Calculated results with some random noise added

With approximate DFT-HSE06, we obtain for a C–C defect pair (C_O–C_O) in m-hafnium oxide (remark: a level of C_O–C_O may be missing) a transition level above valence band (-1/-2) of 4.44 eV.